The material of interest, Li3Mg2Ge4, has an ML-estimated volume per atom of 18.9 Å³.